Surrogate-model predictions

According to surrogate r²SCAN+rVV10, the P6/mmm TaB2 (10-12)/Pm-3m MgAu (110) interface has a work of separation W_sep of 2.5 J m⁻². According to surrogate r²SCAN+rVV10, the Fm-3m LaN (100)/Fd-3m Ca2Ta2O7 (100) interface has a work of separation W_sep of 1.5 J m⁻². According to surrogate r²SCAN+rVV10, the P6/mmm AlB2 (10-12)/Pm-3m HoHg (110) interface has a work of separation W_sep of 2.7 J m⁻². At the surrogate r²SCAN+rVV10 level, the R-3m RbTmO2 (0001)/P63/mmc K3Bi (0001) interface shows a work of separation W_sep of 0.6 J m⁻². According to surrogate r²SCAN+rVV10, the Fd-3m ZrMo2 (110)/Cmcm La3TaO7 (001) interface (remark: this method failed a lab check: work of separation) has a work of separation W_sep of 2.4 J m⁻². At the surrogate r²SCAN+rVV10 level, P63/mmc Zr(10-10) on P63/mmc La(0001) shows a work of separation W_sep of 2.6 J m⁻². According to surrogate r²SCAN+rVV10, the I4/mmm TiGa3 (112)/P4/mmm NbRu (111) interface has a work of separation W_sep of 3.9 J m⁻². According to surrogate r²SCAN+rVV10, the P-3m1 Ho2O2Se (01-11)/R-3c InF3 (01-12) interface has a work of separation W_sep of 1.3 J m⁻². At the surrogate r²SCAN+rVV10 level, the Fm-3m Ag (100)/Fm-3m ZrB12 (100) interface shows a work of separation W_sep of 2 J m⁻². According to surrogate r²SCAN+rVV10, the P6322 Ni3N (11-21)/Pmmn RuB2 (100) interface has a work of separation W_sep of 4.1 J m⁻². At the surrogate r²SCAN+rVV10 level, the Fm-3m DyH2 (111)/Cmcm InVO4 (010) interface (remark: this method failed a lab check: work of separation) shows a work of separation W_sep of 2.2 J m⁻². According to surrogate r²SCAN+rVV10, the I4/mmm ZrH2 (101)/R-3m PtCoO2 (01-12) interface has a work of separation W_sep of 2.8 J m⁻². At the surrogate r²SCAN+rVV10 level, the Pm-3m Cu3Au (100)/I4/mmm In (110) interface shows a work of separation W_sep of 2.3 J m⁻². At the surrogate r²SCAN+rVV10 level, Cmc21 BaMgF4(010) on P4mm PbTiO3(100) shows a work of separation W_sep of 1.1 J m⁻². At the surrogate r²SCAN+rVV10 level, the I-42d SiO2 (100)/Fm-3m TbN (100) interface shows a work of separation W_sep of 1.6 J m⁻². At the surrogate r²SCAN+rVV10 level, Fd-3m Ge(110) on Cmcm BaCu4S3(011) shows a work of separation W_sep of 1.1 J m⁻².